# Output of a DFT surrogate for known or invented materials (not calculations)

formula, symmetry, functional, unscreened free-electron (Drude) plasma energy [eV]
yttrium platinum arsenide Y₃Pt₄As₄, Immm, ML-r²SCAN, 2.90
Sc-Ba compound ScBa₅, Cm, ML-r²SCAN, 1.44
Sr-Mg-Ag compound Sr₂Mg₃Ag, R-3m, ML-r²SCAN, 4.45
LaZrPSe, R3m, ML-r²SCAN, 2.81